Surrogate-model predictions for materials that may not exist (not simulated directly).

With ML-HSE06 with spin-orbit coupling where it matters, over all directions, we obtain for Hf2Zn3As2CN4 (space group #2) a mean electron mass of 0.5 electron masses.
With ML-r²SCAN+rVV10 with HSE06 band edges, we obtain for SrHg (100) deposited on orthorhombic zirconium ditelluride (100) (remark: this method failed a lab check) an electron barrier of 0.1 eV.
Calculations on a-Ga22In9Te13Se56 with ML-r2SCAN meta-GGA (remark: a learned potential made the glass) yield a static dielectric constant of 16.
Calculations on RbSc5Se8 (space group #12) with ML-r²SCAN+rVV10 yield a shear modulus of 26 GPa.
Calculations on a (10-11)-oriented SmMg2Cu9 surface (space group #194) with ML-r2SCAN meta-GGA yield a surface energy of 1.5 J/m².
With ML-r2SCAN meta-GGA, we obtain for Mg2ZrRh4Sn (space group P4/mmm) a plasma frequency of 3.4 eV.
With ML-HSE06 hybrid DFT, we obtain for Sc3BSe6 (space group P-6m2) a predicted band gap of 1.2 eV.
Calculations on two-layer GeTe2 with ML-r²SCAN+rVV10 (remark: this method failed a lab check) yield a work of separation of 0.33 J/m².
With ML-DD-RSH-CAM with spin-orbit coupling, we obtain for BiSb3Mg6(PMg4)2 (space group #12) a predicted band gap of 0.9 eV.
Calculations on a (11-20)-oriented Ba2YMg12Pd6 surface (space group #166) with ML-RPBE yield an adsorption energy of CO by RPBE of -1.0 eV.
Calculations on a neutral tellurium vacancy (V(Te)) in Ge(TeSe3)2 (space group #14) (Te-rich regime) with ML-r2SCAN meta-GGA yield a defect formation energy of 1.3 eV.
Calculations on CoRu4Ga (space group P4/mmm) with ML-r2SCAN meta-GGA yield a predicted band gap of 0.0 eV.